| compound | space group | method | estimated least direct gap with spin-orbit coupling [eV] |
|---|---|---|---|
| AgFeSb$_{2}$Se$_{4}$ | C2, monoclinic | ML-HSE06 | 1.10 |
| Bi$_{4}$SnS$_{7}$ | P$\bar{3}$m1, trigonal | ML-r²SCAN+rVV10 | 0.31 |
| Cs$_{3}$Se$_{2}$S | P$\bar{1}$, triclinic | ML-HSE06 | 2.23 |
| K$_{3}$Bi(PO$_{4}$)$_{2}$ | P$\bar{3}$m1, trigonal | ML-HSE06 | 4.53 |